Estimated by a model fitted to DFT

monoclinic HfO2, Ta at a site normally held by Hf in the first coordination shell of P substituting for Hf by ML-predicted HSE06 => binding energy when E_F lies at mid-gap 0.19 eV
4H-SiC (P63mc), N at an interstitial site in the first coordination shell of the Ga-on-Si substitution by estimated HSE06 => equilibrium binding energy at the valence band's top 1.15 eV
wurtzite ZnO, Lu replacing a Zn atom next to a Na_Zn substitution by estimated HSE06 => binding energy (positive if they attract) (Fermi level at the valence band's top) 0.51 eV
Hf0.5Zr0.5O2 in hafnia's polar orthorhombic form, with Hf and Zr in alternate (001) planes, single Li interstitial directly beside one N atom in place of a host O atom by estimated HSE06 (remark: shallow levels aren't counted) => transition level above valence band (+4/+2) 1.55 eV
corundum (Al2O3), nearest-neighbor pair of a sodium atom at an interstitial site and beryllium replacing an aluminum atom by estimated HSE06 (remark: shallow levels aren't counted) => transition level above valence band (0/-2) 8.09 eV